ML estimates for materials that may not exist (not first-principles results):

formula & space group & functional & α$_{dir}$(589 nm) [per μm] \\
\hline
BiSiS & #4 & ML-r2SCAN shifted to the HSE06 gap & 12.2 \\
WFeYCaO$_6$ & #1 & ML-r2SCAN+U shifted to the HSE06 gap & 1.7 \\
C$_6$H$_6$IN & #14 & ML-r2SCAN+rVV10 shifted to the HSE06 gap & 0.0 \\
AgLiHfSe3 & Cmcm & ML-r2SCAN shifted to the HSE06 gap & 6.5 \\
Li6CaBr8 & Fm-3m & ML-r2SCAN+rVV10 shifted to the HSE06 gap & 0.0 \\
MoRb3Cl6 & P2_1/c & ML-r2SCAN+U+rVV10 shifted to the HSE06 gap & 0.0 \\
MgMn$_2$B$_2$O$_6$ & #146 & ML-r2SCAN+U shifted to the HSE06 gap & 0.0 \\
Bi$_6$RbCN$_3$O$_{15}$ & #149 & ML-r2SCAN shifted to the HSE06 gap & 0.0 \\
CrRbCs$_2$Cl$_6$ & #225 & ML-r2SCAN+U+rVV10 shifted to the HSE06 gap & 0.0 \\
TaCs2SBr5 & I4mm & ML-r2SCAN+rVV10 shifted to the HSE06 gap & 0.0 \\
Tl$_2$KCsCl$_8$ & #82 & ML-r2SCAN+rVV10 shifted to the HSE06 gap & 0.0 \\
MoCr$_3$C$_6$F$_{12}$ & #58 & ML-r2SCAN shifted to the HSE06 gap & 0.0 \\
C$_{13}$H$_9$ClO & #2 & ML-r2SCAN+rVV10 shifted to the HSE06 gap & 0.0 \\
C10H7F2PtO2 & P-1 & ML-r2SCAN+rVV10 shifted to the HSE06 gap & 0.0 \\
SrAg2MnV2O8 & P-3 & ML-r2SCAN+U shifted to the HSE06 gap & 0.0 \\
Cs2Tb2PuS6 & C2/m & ML-r2SCAN+rVV10 shifted to the HSE06 gap & 0.0 \\
AgYBaSe$_3$ & #12 & ML-r2SCAN shifted to the HSE06 gap & 0.4 \\
H$_6$Se$_6$O$_7$ & #14 & ML-r2SCAN+rVV10 shifted to the HSE06 gap & 0.0 \\
LaHSe & #187 & ML-r2SCAN shifted to the HSE06 gap & 0.0 \\
CsSb$_2$AsSe$_2$S$_4$ & #2 & ML-r2SCAN+rVV10 shifted to the HSE06 gap & 0.1 \\
Ga$_2$VO$_7$B$_2$ & #155 & ML-r2SCAN+U shifted to the HSE06 gap & 0.0 \\
TiYF$_7$ & #14 & ML-r2SCAN shifted to the HSE06 gap & 0.0 \\
BaCoCO$_3$F$_2$ & #173 & ML-r2SCAN+U shifted to the HSE06 gap & 0.0 \\
LaNbO4 & Pbca & ML-r2SCAN shifted to the HSE06 gap & 0.0 \\
Tl$_4$Pa$_2$Na$_2$SeCl$_{18}$ & #22 & ML-r2SCAN+rVV10 shifted to the HSE06 gap & 0.0 \\
UAcNaO$_5$ & #15 & ML-r2SCAN shifted to the HSE06 gap & 0.0 \\
Al$_2$Li$_2$SeS$_3$ & #5 & ML-r2SCAN shifted to the HSE06 gap & 0.0 \\
InCrW2O8 & P-3m1 & ML-r2SCAN+U shifted to the HSE06 gap & 0.0 \\
RuPaBaO$_6$ & #166 & ML-r2SCAN shifted to the HSE06 gap & 0.0 \\
Cu$_2$Na$_{14}$O$_9$ & #147 & ML-r2SCAN+U shifted to the HSE06 gap & 0.1 \\
H$_6$O$_2$CsAlF$_6$ & #205 & ML-r2SCAN shifted to the HSE06 gap & 0.0 \\
MgAgAs-type SnAuLu & - & ML-r2SCAN shifted to the HSE06 gap & 45.3 \\